Surrogate-model predictions

1. SiO2 (P3221), Se substituting O and migrating via a O vacancy, q = 0, α-quartz: ML-HSE06 rate-limiting migration barrier 5.18 eV